cubic KMnF3 (100)/orthorhombic Sr2SnS4 (100) stack; ML-r2SCAN+rVV10 with HSE06 band edges; valence-band edge of KMnF3 above that of Sr2SnS4: -0.19 eV
LaPdGa (Pnma), (101) surface; ML-RPBE; OH adsorption energy (RPBE): -1.54 eV
Bi3Ag2LiO6 (P4/mbm), neutral O vacancy, O-rich; ML-r2SCAN+rVV10; defect formation energy: 2.61 eV
WRh3/AlGaAs2 (001) metal-semiconductor junction; ML-r2SCAN with HSE06 band edges (remark: this method failed a lab check); n-SBH: 0.96 eV
amorphous Al36Si30Ta17W17 oxide; ML-r2SCAN with HSE06's shift (remark: a learned potential made the glass; this method failed a lab check); estimated Tauc gap energy ET: 4.52 eV
monolayer PtS2 on Pt3Sn(111); ML-r2SCAN+rVV10; rigid work of separation: 1.21 J/m^2
Sr3GeAs4 (Pnma); ML-HSE06 with spin-orbit coupling where it matters, over all directions; electron effective mass: 0.59 m_e
HgCuAgSiSe4 (I-4), F at the Se position, in the growth regime where the defect forms most readily; ML-r2SCAN with HSE06 band edges (remark: further charges may be stable); midgap formation energy: 0.91 eV
La2ZnSiO6 (R-3); ML-DFT (r2SCAN); effective mass of holes: 1.41 m_e
ScAl2O3N (Cmcm); ML-DFT (r2SCAN); shear elastic modulus: 138 GPa
In0.125Al0.875As/Zn0.875Mg0.125Se on GaAs(001); ML-HSE06 + spin-orbit coupling (remark: this method failed a lab check); valence-band edge of In0.125Al0.875As above that of Zn0.875Mg0.125Se: 0.68 eV
Ni4Mg3Sc2 (P2_1/c); ML-DFT (r2SCAN); room-temperature resistivity: 31.5 μΩ-cm
Be2CdWO6 (P21/c); ML-hybrid DFT (HSE06); electronic dielectric constant: 4.19
1L-GaTe contacted by As (0001); ML-r2SCAN+rVV10; rigid work of separation: 0.21 J/m^2
1L-BiOCl contacted by NiAl (110); ML-r2SCAN+rVV10; rigid work of separation: 0.25 J/m^2
Rh2Ge3S3 (R-3); ML-DFT (r2SCAN); compression modulus: 120 GPa
trigonal Se (10-10) grown on orthorhombic P (010); ML-r2SCAN+rVV10 (remark: this method failed a lab check); ideal work of separation (W_sep): 0.29 J/m^2
ordered MgTe0.5Se0.5 (P4/mmm); ML-DFT (r2SCAN); ΔEf: -1.17 eV/atom
amorphous Si43N37Zr13P7 oxide; ML-r2SCAN with HSE06's shift (remark: a learned potential made the glass; this method failed a lab check); estimated Tauc gap energy ET: 4.76 eV
ZnNaP (P4/nmm), Fe at the Zn position; ML-r2SCAN with HSE06 band edges (remark: further charges may be stable); ε(0/1+) − Ev: 0.39 eV
KTaO3/BaZrxTi1−xO3 (x = 0.5), strained to LaInO3 (001); an ML model of a dielectric-dependent hybrid + spin-orbit coupling (remark: this method failed a lab check); conduction-band edge of BaZr0.5Ti0.5O3 above that of KTaO3: 0.46 eV
NbLiS2 (P6_3/mmc); ML-hybrid DFT (HSE06); total (electronic + ionic) dielectric constant: 14.2
Nd4Si3S12 (R3c), migration of the Nd vacancy, ion charge: 1, path: the easiest; ML-r2SCAN on a learned potential's paths; activation barrier for hopping: 1.50 eV
La3Fe4Ge4PdRh5 (P-3m1); ML-DFT (r2SCAN); ΔEf: -0.60 eV/atom